formula & space group & case & theory & remark & result \\
\hline
CaV2O6 & C2/m & Cl on O's site & ML-r2SCAN with HSE06 band edges & further charges may be stable & (0/−1) defect level above the top of the valence band 4.45 eV \\
RbHg(NO3)Br2 & P63/mmc, #194 & - & ML-r2SCAN+rVV10 & - & valence-band hole effective mass 13.5 m0 \\
RbCaRa2(BO3)2F & P-31c & - & ML-DFT (r2SCAN) & - & static k value 10.7 \\
ZnPt5Ga2 & I41/amd, #141 & (101)-oriented surface & ML-RPBE & - & OH adsorption energy using the revised PBE functional of Hammer, Hansen and Nørskov 0.28 eV \\
RhV3Zn4 & P4/mmm & - & ML-DFT (r2SCAN) & - & modulus of elasticity in shear 63 GPa \\
BaCdBi6Sb2O16 & P21 & - & ML-GW (G0W0 from r2SCAN) & - & estimated VBM–CBM gap 3.81 eV \\
zircon-type GdVO4(100) on an orthorhombic Ag3PS4(100) substrate & - & - & ML-r2SCAN+rVV10 with HSE06 band edges & 4f levels left out & band offset VBM(GdVO4) − VBM(Ag3PS4) -2.42 eV \\
ScHf2B2N2 & R-3m, #166 & (0001)-oriented surface & ML-DFT (r2SCAN) & - & surface energy per unit area 3.14 J/m² \\
interface between crystalline Ti3Sb and a-HfSiO4, with 2 O/nm² at the interface & - & - & ML-DFT (r2SCAN) & a learned potential made the glass; this method failed a lab check & effective metal work function 3.99 eV \\
Mg2Sc2O5 & P63/mmc & - & ML-r2SCAN+U and HSE06 & - & electronic dielectric constant 3.33 \\
BaGa4O7 & Pmn21, #31 & substitutional Fe impurity at the Ba site, under the most favorable growth conditions for the defect & ML-r2SCAN with HSE06 band edges & further charges may be stable & formation energy ΔEf with the Fermi level at the center of the bandgap 1.85 eV \\
MgSTe (75% Te)/InAs, coherently strained to (001)-oriented In0.25Al0.75As & - & - & ML-HSE06 + spin-orbit coupling & this method failed a lab check & band offset CBM(InAs) − CBM(MgS0.25Te0.75) -1.23 eV \\
Sr4Be2Re3N11 & R-3, #148 & - & ML-r2SCAN+rVV10 & - & modulus of elasticity in shear 36.0 GPa \\
Y(HSO3)2·2H2O & P21/c, #14 & - & ML-r2SCAN+U+rVV10 and HSE06 & - & static k value 6.12 \\
Ga4Cu4AgAuSe7S2 & C2, #5 & - & ML-hybrid DFT (HSE06) & - & estimated VBM–CBM gap 1.04 eV \\
ScIn3S6 & P-31c, #163 & (10-10)-oriented surface & ML-r2SCAN+D4 & - & IP 6.44 eV \\